Estimated by a model fitted to DFT

P4$_{1}$32 Mo$_{3}$Al$_{2}$C(110)/Im-3m Ta(110) interface by ML-r2SCAN+rVV10 -> work of separation W$_{sep}$ 4.42 J m⁻²
Cmcm CaAg(010)/I4/m Ti$_{5}$Te$_{4}$(110) interface by ML-r2SCAN+rVV10 -> work of separation W$_{sep}$ 0.9 J m⁻²
I4/mmm MoSi$_{2}$(101)/Fm-3m NaF(100) interface by ML-r2SCAN+rVV10 (remark: this method failed a lab check: work of separation) -> work of separation W$_{sep}$ 0.48 J m⁻²
P6$_{3}$/mmc V$_{2}$GaC(0001)/Pnma YAlO$_{3}$(110) interface by ML-r2SCAN+rVV10 (remark: this method failed a lab check: work of separation) -> work of separation W$_{sep}$ 1.96 J m⁻²
I4/mmm Pa(110)/P6/mmm YGa$_{2}$(0001) interface by ML-r2SCAN+rVV10 -> work of separation W$_{sep}$ 2.9 J m⁻²
NiAl(110)/BaO-ended BaSnO$_{3}$(001) (cubic perovskite structure) stack by ML-r2SCAN+rVV10 (remark: this method failed a lab check: a work of adhesion's change between two substrates) -> work of separation W$_{sep}$ 0.93 J m⁻²
Pnma PdSi(101)/Pm-3m RuAl(110) interface by ML-r2SCAN+rVV10 -> work of separation W$_{sep}$ 3.68 J m⁻²
Cmcm Y$_{3}$Ge$_{4}$(001)/Fm-3m Li$_{3}$Sb(110) interface by ML-r2SCAN+rVV10 (remark: this method failed a lab check: work of separation) -> work of separation W$_{sep}$ 1.06 J m⁻²
Pnma NiGe(001)/P-3m1 CaCd$_{2}$As$_{2}$(10-11) interface by ML-r2SCAN+rVV10 (remark: this method failed a lab check: work of separation) -> work of separation W$_{sep}$ 1.08 J m⁻²
P2$_{1}$/c ZnAs$_{2}$(100)/Pca2$_{1}$ CoAsS(010) interface by ML-r2SCAN+rVV10 -> work of separation W$_{sep}$ 0.97 J m⁻²
P-6m2 ZrTe(11-20)/Pnnm InS(010) interface by ML-r2SCAN+rVV10 (remark: this method failed a lab check: work of separation) -> work of separation W$_{sep}$ 1.44 J m⁻²
CuAu(101)/Al$_{2}$SiO$_{5}$(101) (andalusite structure) stack by ML-r2SCAN+rVV10 (remark: this method failed a lab check: a work of adhesion's change between two substrates) -> work of separation W$_{sep}$ 0.71 J m⁻²
Fm-3m Rh$_{2}$P(110)/P4$_{2}$/mnm Bi$_{2}$MgO$_{6}$(110) interface by ML-r2SCAN+rVV10 (remark: this method failed a lab check: work of separation) -> work of separation W$_{sep}$ 2.92 J m⁻²
Fd-3m Bi2Ir2O7(100) on C2/m NbTe2(10-1) by ML-r2SCAN+rVV10 -> work of separation W$_{sep}$ 0.59 J m⁻²
Pm-3m TiIr$_{3}$(100)/Pbam Ru$_{5}$Si$_{3}$(010) interface by ML-r2SCAN+rVV10 -> work of separation W$_{sep}$ 5.02 J m⁻²
P6$_{3}$/mmc Hf(10-10)/Fm-3m RbF(100) interface by ML-r2SCAN+rVV10 (remark: this method failed a lab check: work of separation) -> work of separation W$_{sep}$ 0.97 J m⁻²
Fm-3m ScSe(100)/P-1 CaGe$_{2}$O$_{5}$(010) interface by ML-r2SCAN+rVV10 (remark: this method failed a lab check: work of separation) -> work of separation W$_{sep}$ 0.9 J m⁻²
Cmcm ZrSi$_{2}$(001)/R-3m HgIn(01-12) interface by ML-r2SCAN+rVV10 -> work of separation W$_{sep}$ 1.41 J m⁻²
Tl(0001)/IrO$_{2}$(100) (rutile structure) stack by ML-r2SCAN+rVV10 (remark: this method has passed no lab check, and failed one on pairs that react) -> work of separation W$_{sep}$ 1.61 J m⁻²
Pm-3m BaMoO3(111) on P-3m1 Ba5Ta4O15(0001) by ML-r2SCAN+rVV10 (remark: this method failed a lab check: work of separation) -> work of separation W$_{sep}$ 2.77 J m⁻²
Fm-3m TaN(100) on R-3m CaGa2As2(11-20) by ML-r2SCAN+rVV10 (remark: this method failed a lab check: work of separation) -> work of separation W$_{sep}$ 1.33 J m⁻²
I4/mmm Pt2Si(112) on P63/mmc ZrNi3(10-10) by ML-r2SCAN+rVV10 -> work of separation W$_{sep}$ 3.8 J m⁻²
Fm-3m PtIn$_{2}$(111)/Cmcm SrSn(111) interface by ML-r2SCAN+rVV10 -> work of separation W$_{sep}$ 1.38 J m⁻²
I4/m Hf$_{5}$Te$_{4}$(110)/P4/mmm CuAu(101) interface by ML-r2SCAN+rVV10 -> work of separation W$_{sep}$ 1.57 J m⁻²
P-3m1 TiTe$_{2}$(0001)/R-3m PtCoO$_{2}$(01-12) interface by ML-r2SCAN+rVV10 -> work of separation W$_{sep}$ 0.67 J m⁻²
P6/mmm NbB$_{2}$(11-20)/Pm-3m SmRh(100) interface by ML-r2SCAN+rVV10 -> work of separation W$_{sep}$ 4.34 J m⁻²
Li(110) on BaF2(111) (fluorite structure) by ML-r2SCAN+rVV10 (remark: this method failed a lab check: a work of adhesion's change between two substrates) -> work of separation W$_{sep}$ 0.58 J m⁻²
Pm-3m CoGa(110)/P4$_{1}$32 Ta$_{3}$Al$_{2}$C(110) interface by ML-r2SCAN+rVV10 -> work of separation W$_{sep}$ 3.7 J m⁻²
Fm-3m VH$_{2}$(111)/P4/nmm HfSiS(001) interface by ML-r2SCAN+rVV10 -> work of separation W$_{sep}$ 0.7 J m⁻²
Pm-3m HfRu(111)/I4/m Ba$_{2}$CaWO$_{6}$(101) interface by ML-r2SCAN+rVV10 (remark: this method failed a lab check: work of separation) -> work of separation W$_{sep}$ 1.87 J m⁻²
P6/mmm NbAu$_{2}$(11-20)/P6$_{3}$/mmc Hf(10-11) interface by ML-r2SCAN+rVV10 -> work of separation W$_{sep}$ 4.27 J m⁻²
P6/mmm YSi$_{2}$(11-20)/Im-3m Fe(110) interface by ML-r2SCAN+rVV10 -> work of separation W$_{sep}$ 3.21 J m⁻²